1. As2 S3 (C2/m), nitrogen substitutional on sulfur (N(S)), at the allowed chemical potentials that minimize its formation energy: ML-r2SCAN+rVV10 with HSE06 band edges (remark: further charges may be stable) defect formation energy at the valence band maximum (q = +2) 2.40 eV
2. Au3 Te4 Zn1 (P2/m): ML-r2SCAN+rVV10 net magnetic moment μ 0.000 Bohr magnetons per atom
3. ordered Cd0.75Zn0.25Te (I-42m), arsenic substitutional on tellurium (As(Te)): ML-r2SCAN+rVV10, against HSE06's band edges deepest defect level measured from the nearest band edge 0.325 eV
4. Sc4Ru2PdNi (R-3m): ML-r2SCAN meta-GGA lowest-energy plasmon 11.7 eV
5. RuCd8In15Sn8As32 (I-4): ML-r2SCAN+rVV10 mean atomic volume 27.6 Å^3/atom
6. Mg(0001)/MoO3(100) (molybdite type): ML-r2SCAN+rVV10 (remark: this method failed a lab check) angle of contact 9 °
7. Br8 Cs1 Li1 Rh2 (R-3): ML-r2SCAN+rVV10 hole DOS effective mass 10.1 mₑ
8. Ba2 S2 Si1 Te2 (P2_1/m): ML-r2SCAN+rVV10 12 component of the elastic stiffness tensor in Voigt notation 18 GPa